Machine-learning estimates, not calculations

Compound  Symmetry  System  Theory  Remark  Result
monoclinic ZrO2  P21/c  La_Zr-O_i complex  ML-estimated HSE06  -  binding energy (positive if they attract) (between neutral defects) 1.01 eV
TiC  Fm-3m  Te migration by the vacancy mechanism, rock-salt, on C's site, paired with a vacancy of C  ML-predicted r2SCAN  -  migration enthalpy 5.91 eV
diamond-cubic Ge  Fd-3m  Bi on Ge's site next to Pt on Ge's site  ML-HSE06  -  binding energy when E_F lies at mid-gap 0.4 eV
alpha-Al2O3  R-3c  vacancy on the O sublattice and Na at a site normally held by Al on neighbouring sites  ML-HSE06  shallow levels aren't counted  ε(-1/-2) − E_V 5.41 eV
monoclinic HfO2  P21/c  first-neighbour pair formed by one In atom in place of a host Hf atom and the La_Hf substitutional defect  surrogate HSE06  shallow levels aren't counted  transition level above valence band (0/-2) 1.31 eV
zircon, ZrSiO4  -  As on Zr's site next to K on Zr's site  surrogate HSE06  -  fixed-charge binding energy (q = -1) 1.39 eV
4H-SiC  -  nearest-neighbor pair of platinum at a carbon site and nitrogen substituting for carbon  ML-predicted HSE06  shallow levels aren't counted  ε(+2/+1) referenced to the valence band edge 0.98 eV
2H-WSe2  P63/mmc  nearest-neighbor pair of substitutional Si on the W sublattice and substitutional Si on the Se sublattice  estimated HSE06  shallow levels aren't counted  transition level above valence band (0/-1) 0.41 eV
zinc-blende GaP  -  Ca_i in the +2 charge state  ML-r2SCAN  -  hopping barrier for long-range diffusion 1.46 eV
alpha-GaN  -  Hf_Ga-H_i pair  surrogate HSE06  -  complex binding energy for total charge 0 1.19 eV
A-La2O3  -  nearest-neighbour configuration of a single La vacancy and Na on the La sublattice  surrogate HSE06  -  binding energy of the -3 complex 0.23 eV
Hf0.5Zr0.5O2 in hafnia's polar orthorhombic form, with Hf and Zr in alternate (001) planes  -  complex of W occupying one Zr site and the Sr_Hf substitutional defect at nearest-neighbour separation  estimated HSE06  shallow levels aren't counted  thermodynamic -4/-5 level above the valence band 5.32 eV
InGaZnO4  P2/m  one S atom in place of a host O atom next to a single N atom replacing O, an ordered alloy  ML-predicted HSE06  shallow levels aren't counted  +1/0 charge-state transition energy above the VBM 1.95 eV
rutile TiO2  -  single Fe atom replacing Ti directly beside an interstitial Cu atom  ML-estimated HSE06  shallow levels aren't counted  thermodynamic +4/+3 level above the valence band 0.18 eV
rutile SnO2  P42/mnm  interstitial Li in the first coordination shell of an empty O lattice site  ML-estimated HSE06  shallow levels aren't counted  +3/+1 charge-state transition energy above the VBM 1.97 eV
alpha-quartz SiO2  P3221  F_i-O_i complex  estimated HSE06  -  binding energy of the neutral pair 1.91 eV
diamond cubic Si  Fd-3m  K_Si-Zn_Si pair  estimated HSE06  shallow levels aren't counted  ε(0/-1) referenced to the valence band edge 0.74 eV
bulk hexagonal BN  -  La atom at an interstitial site, q = +3  ML-predicted r2SCAN  -  energy barrier for diffusion (excluding formation) 0.81 eV
SnO  -  +5 state of Ta interstitial, tetragonal  estimated r2SCAN  -  migration barrier 1.45 eV
Ga2O3  C2/m  interstitially diffusing Hf with charge +2, β-phase  ML-estimated r2SCAN  -  migration barrier 1.8 eV
fluorite CeO2  -  Ce atom occupying an O site paired with a H interstitial  estimated HSE06  shallow levels aren't counted  energy of the +4/+2 transition below the conduction band bottom 0.94 eV
wurtzite AlN  -  Ti on the Al sublattice paired with the Te_N substitutional defect at nearest-neighbour distance  ML-estimated HSE06  -  binding energy (positive if they attract) (Fermi level at the conduction band's bottom) 1.39 eV
wurtzite ZnO  P63mc  Sc-on-Zn substitution and one Sr atom in place of a host Zn atom side by side  estimated HSE06  -  binding energy with pair and constituents neutral 0.06 eV
Y2O3  -  Cu atom at an interstitial site with charge 0, bixbyite  ML-predicted r2SCAN  -  energy barrier for diffusion (excluding formation) 0.67 eV